Ba6Zn7F26 in C2/m was studied in ML-r²SCAN, where its C<sub>13</sub> equals 54 GPa.
Within ML-r²SCAN, hexagonal CoV<sub>3</sub>S<sub>6</sub> in P6<sub>3</sub>22, No. 182 is found to have a C<sub>13</sub> of 31 GPa.
Within ML-r²SCAN, orthorhombic In<sub>10</sub>Sn<sub>14</sub>Pt<sub>9</sub> in Cmcm, No. 63 is found to have a C<sub>13</sub> of 70 GPa.
Pt4CuAg2Au5 in I-4m2 was studied in ML-r²SCAN, where its C<sub>13</sub> equals 163 GPa.
Within ML-r²SCAN, tetragonal Ti<sub>4</sub>SiC<sub>2</sub>Te in P-4m2, No. 115 is found to have a C<sub>13</sub> of 90 GPa.
Within ML-r²SCAN+U, monoclinic Sr<sub>2</sub>Y<sub>3</sub>CrF<sub>17</sub> in P2<sub>1</sub>, No. 4 is found to have a C<sub>13</sub> of 42 GPa.
triclinic Rh<sub>2</sub>FeInB in P-1, No. 2 was studied in ML-r²SCAN, where its C<sub>13</sub> equals 123 GPa.
orthorhombic ZnHfN<sub>2</sub> in Pnma, No. 62 was studied in ML-r²SCAN, where its C<sub>13</sub> equals 127 GPa.
Within ML-r²SCAN, orthorhombic Sc<sub>2</sub>HfRh<sub>3</sub> in Cmmm, No. 65 is found to have a C<sub>13</sub> of 138 GPa.
orthorhombic Sc<sub>2</sub>CoAuIn<sub>4</sub> in Amm2, No. 38 was studied in ML-r²SCAN, where its C<sub>13</sub> equals 60 GPa.
Within ML-r²SCAN+U, monoclinic Ba<sub>6</sub>O<sub>5</sub>F<sub>7</sub> in C2, No. 5 is found to have a C<sub>13</sub> of 42 GPa.
Within ML-r²SCAN, Zn3Al12Ge in P4/mmm is found to have a C<sub>13</sub> of 68 GPa.